Surrogate-model predictions

Crystal; Method; Remark; Result
chalcopyrite AgInTe2(110) on a cubic HfPdSn(110) substrate; estimated r2SCAN+rVV10; -; work of separation per unit area 2 J m⁻²
cubic ScB12(100) on a tetragonal ZrO2(100) substrate; estimated r2SCAN+rVV10; this method failed a lab check: work of separation; work of separation per unit area 2.1 J m⁻²
hexagonal AuSn(0001) on a cubic TiRu(111) substrate; estimated r2SCAN+rVV10; -; work of separation per unit area 3.9 J m⁻²
trigonal Ta2C(01-11) on a tetragonal Nb5Ge3(211) substrate; estimated r2SCAN+rVV10; -; work of separation per unit area 3.5 J m⁻²
orthorhombic Ta5B6(010) on a hexagonal TiB2(10-11) substrate; estimated r2SCAN+rVV10; -; work of separation per unit area 4.6 J m⁻²
Pm-3m LaMg(100) on R-3m RbLaS2(10-14); estimated r2SCAN+rVV10; this method failed a lab check: work of separation; work of separation per unit area 0.8 J m⁻²
Mo-ended MoB2(0001) with a Ti(0001) overlayer; estimated r2SCAN+rVV10; this method has passed no lab check, and failed one on pairs that react; interface separation energy 4.8 J m⁻²
α-Pa(110) on an orthorhombic LaAsTe(001) substrate; estimated r2SCAN+rVV10; this method failed a lab check: work of separation; work of separation per unit area 1.9 J m⁻²
Cmcm Pd3S(110) on P4/mbm V3B2(100); estimated r2SCAN+rVV10; -; work of separation per unit area 4.6 J m⁻²
cubic Fe(110) on a β-ZrMo2O8(20-1) substrate; estimated r2SCAN+rVV10; this method failed a lab check: work of separation; work of separation per unit area 2 J m⁻²
Pm-3m LaMg(111) on I4/mcm CuAl2(211); estimated r2SCAN+rVV10; -; work of separation per unit area 2.3 J m⁻²
P4/mmm CuAu(001) on Cc Cu2SiS3(010); estimated r2SCAN+rVV10; this method failed a lab check: work of separation; work of separation per unit area 1.8 J m⁻²
P-3m1 Ni2In3(0001) on Pnma Sn2S3(101); estimated r2SCAN+rVV10; this method failed a lab check: work of separation; work of separation per unit area 0.7 J m⁻²
cubic YB6(110) on an orthorhombic TiSi(001) substrate; estimated r2SCAN+rVV10; -; work of separation per unit area 2.4 J m⁻²
Pm-3m PrMg(110) on P213 RhSi(110); estimated r2SCAN+rVV10; -; work of separation per unit area 2.9 J m⁻²
NaTl-type LiGa(100) on a fcc Cu(111) substrate; estimated r2SCAN+rVV10; -; work of separation per unit area 2.2 J m⁻²